Estimates for ideal, clean interfaces

film of tetragonal copper dialuminide (101) on rhombohedral strontium nitride bromide (10-14) | surrogate r2SCAN+rVV10 (remark: this method failed a lab check: work of separation) | work of separation 1.3 J/m²